Estimates for ideal, clean interfaces

formula, method, remark, W_sep [J m-2]
beryllium(0001) bonded to vanadium monoboride (101), surrogate r²SCAN+rVV10, "this method has passed no lab check, and failed one on pairs that react", 3.64
antimony selenide (100) with a strontium stannate (010) overlayer, surrogate r²SCAN+rVV10, -, 0.44
ilmenite-type calcium stannate (01-12) with a chromium aluminum carbide (10-10) overlayer, surrogate r²SCAN+rVV10, this method failed a lab check: work of separation, 1.33
palladium(110) with a Co2MnSi(211) overlayer, surrogate r²SCAN+rVV10, -, 4.65
P63/mmc V2AlC(0001) on Fm-3m K2PdCl6(111), surrogate r²SCAN+rVV10, this method failed a lab check: work of separation, 2.45
Al3Sc(111) bonded to cadmium fluoride (110), surrogate r²SCAN+rVV10, this method failed a lab check: a work of adhesion's change between two substrates, 1.54
indium(101) with a Co2MnSi(110) overlayer, surrogate r²SCAN+rVV10, -, 2.18
Au(001) on LaGaO3(120) (orthorhombic perovskite structure), surrogate r²SCAN+rVV10, this method failed a lab check: a work of adhesion's change between two substrates, 0.89
P6/mmm BaAg5(0001) on P-3m1 Co2AlSi2(0001), surrogate r²SCAN+rVV10, -, 2
gold(I) iodide (001) with a boron arsenide (100) overlayer, surrogate r²SCAN+rVV10, -, 0.34
magnesium scandium sulfide (100) with a Nb3Te4(10-10) overlayer, surrogate r²SCAN+rVV10, this method failed a lab check: work of separation, 0.89
F-43m BAs(110) on R-3c RhF3(10-14), surrogate r²SCAN+rVV10, -, 2.45
P4/nmm LaCuOS(001) on Fd-3m Si(111), surrogate r²SCAN+rVV10, -, 1.98
BaMoO3(110) with a Ti3AlN(110) overlayer, surrogate r²SCAN+rVV10, -, 3.29
aluminum antimonide (100) with a barium cerate (010) overlayer, surrogate r²SCAN+rVV10, -, 1.74
cesium hexafluorogermanate (110) with a tetragonal germanium dioxide (110) overlayer, surrogate r²SCAN+rVV10, -, 0.38
C2/m Ga2O3(100) on Fm-3m PbS(110), surrogate r²SCAN+rVV10, -, 0.65
tantalum digermanide (0001) with a SrMg(100) overlayer, surrogate r²SCAN+rVV10, -, 2.02
titanium trialuminide (112) with a LuIr2(100) overlayer, surrogate r²SCAN+rVV10, -, 4.17
ditantalum silicide (112) with a BaAg5(0001) overlayer, surrogate r²SCAN+rVV10, -, 2.54
cerium(001) bonded to sodium chloride (110), surrogate r²SCAN+rVV10, this method failed a lab check: a work of adhesion's change between two substrates, 0.64
palladium diarsenide (110) with a hexagonal cobalt(0001) overlayer, surrogate r²SCAN+rVV10, -, 2.45
Pm-3m Ni3Si(110) on Pnma BaBr2(100), surrogate r²SCAN+rVV10, this method failed a lab check: work of separation, 1.01
nickel monoboride (010) with a HoRh(110) overlayer, surrogate r²SCAN+rVV10, -, 3.03
R-3m Bi2Se3(0001) on P-3m1 Ge2Sb2Te5(0001), surrogate r²SCAN+rVV10, -, 0.33
Fe3Al2Si4(010) with a titanium(10-11) overlayer, surrogate r²SCAN+rVV10, -, 4.07
aluminum antimonide (100) with a VTc(100) overlayer, surrogate r²SCAN+rVV10, this method failed a lab check: work of separation, 3.38
lead(111) bonded to diamond-structured carbon(111), surrogate r²SCAN+rVV10, this method failed its lab check, 0.6
InGaN2(100) [wurtzite (11-20)] with a zinc silicon arsenide (110) overlayer, surrogate r²SCAN+rVV10, -, 1.38
Fm-3m Ag(111) on P63/m Si3N4(10-10), surrogate r²SCAN+rVV10, this method failed a lab check: work of separation, 1.57
Na3OCl(110) with a Ga2AsP(100) [zincblende (110)] overlayer, surrogate r²SCAN+rVV10, -, 0.76
P63/mmc Ru(0001) on Cmcm HfTe5(010), surrogate r²SCAN+rVV10, -, 1.31